Estimated by a model fitted to DFT

Formula	Method	Remark	Work of separation [J/m²]
HoMg(100) (Pm$\bar{3}$m) on GaP(100) (F$\bar{4}$3m)	ML-predicted r²SCAN+rVV10	this method failed a lab check: work of separation	3.51
Ca$_4$As$_2$O(001) (I4/mmm) on BN(0001) (P6$_3$/mmc)	ML-predicted r²SCAN+rVV10	-	0.28